Estimated by a model fitted to DFT

1. CaF2 in Fm-3m, Ti occupying one Ca site with an empty F lattice site as its nearest neighbour: ML-predicted HSE06 reaction energy gain for Ti_Ca(0) + v_F(+1) → Ti_Ca–v_F(+1) 0.49 eV
2. c-Si, substitutional Pt on the Si site paired with one N atom in an interstitial position at nearest-neighbour distance: estimated HSE06 binding energy in the neutral charge state 1.47 eV
3. beta-Ga2O3 in C2/m, substitutional Ta on the Ga sublattice paired with a Zr_Ga substitution: estimated HSE06 neutral binding energy 0.18 eV
4. B4 ZnO, Hf occupying one Zn site adjacent to a vacancy left by a missing O atom: ML-HSE06 Fermi-level-dependent binding energy at the valence band's top -1.88 eV
5. zinc-blende GaAs in F-43m, Al on Ga's site next to B on Ga's site: estimated HSE06 binding energy for Al_Ga(0) + B_Ga(0) → Al_Ga–B_Ga(0) -0.02 eV
6. β-Si3N4 in P63/m, Ca_Si-Ga_Si complex: ML-HSE06 complex binding energy, Ca_Si(0) + Ga_Si(0) → Ca_Si–Ga_Si(0) 0.82 eV
7. hexagonal GaN, C on Ga's site next to interstitial Li: surrogate HSE06 binding energy associated with C_Ga(+1) + Li_i(+1) + e⁻ → C_Ga–Li_i(+1) 0.66 eV
8. Cu2O in Pn-3m, 1NN complex of the Cl_O substitutional defect with the Zr-on-Cu substitution: ML-estimated HSE06 pair binding energy at total charge 0 0.85 eV